According to ML-r²SCAN, Mg2Er4Na9As3S17 [R3c] has a clamped-ion dielectric permittivity ε(∞) of 5.25.
At the ML-r²SCAN level, ReNa5N4 [Pmmn] shows an effective hole mass of 6.2 m0.
At the ML-RPBE level, a (112)-oriented CuZrGeAs surface [P4/nmm] shows a RPBE-calculated hydrogen adsorption energy ΔE_H* of -0.47 eV.
According to ML-r2SCAN+rVV10, glassy zirconium hafnium oxynitride (Hf/(Zr+Hf) = 0.32, N/(N+O) = 0.5) (remark: a learned potential made the glass) has an E_form of -2.65 eV per atom.
According to ML-r2SCAN+rVV10, Sc3Te4 in bilayer form (remark: this method failed a lab check) has a separation work of 0.311 J/m2.
At the ML-r2SCAN+rVV10 with HSE06 band edges level, the cubic YPd3(100)/orthorhombic YF3(010) contact (remark: this method failed a lab check) shows a Schottky barrier height for electrons of 3.12 eV.
At the ML-r²SCAN level, IrGa on ZnS(110) shows a γ_int of 0.99 J/m2.
According to ML-r2SCAN+rVV10 with HSE06 band edges, the cubic PbS(110)/cubic BaTe(100) interface has a valence-band offset (PbS minus BaTe) of 0.51 eV.
According to ML-r²SCAN, glassy Al0.58Mg0.35Ti0.07O1.36 (remark: a learned potential made the glass) has an E_form of -3.04 eV per atom.
At the ML-r2SCAN+rVV10 level, H28C3N8F9 [R-3] (at T = 300 K) shows an isotopically pure κ_ph of 1.68 W/(m·K).
At the ML-r2SCAN with HSE06 band edges level, potassium on the barium site in barium zinc fluoride [Cmc21] (remark: further charges may be stable) shows a charge-state transition level (0/−) referenced to the VBM of 1.63 eV.
At the ML-r2SCAN+U level, FeLiNa2F6 [Fm-3m] shows an effective hole mass of 4.7 m0.
According to ML-r²SCAN, a (111)-oriented Ca2Tm surface [Fd-3m] has a vacuum work function of 3.10 eV.
According to ML-r²SCAN, the (111) surface of Ca2VRhO6 [P21/c] has a surface formation energy of 1.33 J/m2.
At the ML-DD-RSH-CAM level, niobium on the molybdenum site in orthorhombic aluminum molybdate (remark: further charges may be stable) shows a charge-state transition level (0/−) referenced to the VBM of 3.09 eV.
At the ML-r2SCAN+rVV10 level, LaCaSb4 [Cmmm] shows a predicted VBM–CBM gap of 0.00 eV.
At the ML-r²SCAN level, Fe2Hf3Ca5Ba5 [P21/c] shows a ħω_p of 1.27 eV.
At the ML-HSE06 + spin-orbit coupling level, the InxGa1−xAs (x = 0.3125)/AlAs heterojunction, (001) orientation, at the in-plane lattice constant of Zn0.6875Cd0.3125S (remark: this method failed a lab check) shows a valence-band offset (In0.3125Ga0.6875As minus AlAs) of 0.72 eV.
According to ML-RPBE, the (100) surface of LaYAgAu [Amm2] has a RPBE-calculated nitrogen adsorption energy ΔE_N* of -1.52 eV.
According to ML-r²SCAN, Sc2ZnO4 spinel (at T = 300 K) has an isotopically pure κ_ph of 15.2 W/(m·K).
According to ML-r²SCAN, ZrH6Ga [C2/m] has a ħω_p of 2.71 eV.
At the ML-HSE06 level, C11H14N4O9 [P21] shows a clamped-ion dielectric permittivity ε(∞) of 2.67.
At the ML-r²SCAN level, crystalline W3Pt on an amorphous SiO2 substrate (remark: a learned potential made the glass; this method failed a lab check) shows a metal gate effective work function of 4.52 eV.
According to ML-r2SCAN+rVV10, Y3Te2S2 [P-1] has a ħω_p of 2.73 eV.
According to ML-r²SCAN, crystalline Cr3Ir on an amorphous Al2O3 substrate, with 2 interfacial O atoms per nm² (remark: a learned potential made the glass; this method failed a lab check) has a metal gate effective work function of 4.66 eV.
According to ML-r2SCAN+rVV10, an In(101)/W2C(111) (ζ-Fe2N type) stack (remark: this method failed a lab check) has a work of interfacial separation per unit area of 2.43 J/m2.
According to ML-r²SCAN, Ni4MgSb [F-43m] has a ħω_p of 3.61 eV.
According to ML-r²SCAN, amorphous Y41Si38Al21 oxide (remark: a learned potential made the glass) has a predicted gap with tail states of 4.58 eV.
At the ML-HSE06 level, a magnesium interstitial in ordered Mg0.25Zn0.75S [Pmc21] (remark: further charges may be stable) shows a charge-state transition level (+/0) referenced to the VBM of 3.23 eV.
According to ML-r²SCAN, a (110)-oriented Cr4NiTe4 surface [P-43m] has an E_ads(F) from r2SCAN of -0.94 eV.
At the ML-HSE06 level, Sn4Pt4SrCs [P4/mmm] shows a predicted VBM–CBM gap of 0.00 eV.
According to ML-r²SCAN, TiVHf [Imma] has an enthalpy of formation of 0.05 eV per atom.